Surrogate-model predictions

Crystal  Functional  Remark  Interface separation energy [J/m^2]
Cu(111) on a HfO2(001) (tetragonal zirconia type) substrate  ML-r2SCAN+rVV10  this method failed a lab check: a work of adhesion's change between two substrates  0.85